Values estimated by a neural network for real and hypothetical materials (not calculations).

* K2UFe3Br11 in Pnma, (100) surface, from the bulk band edges: ML-HSE valence band maximum below the vacuum level 6.1 eV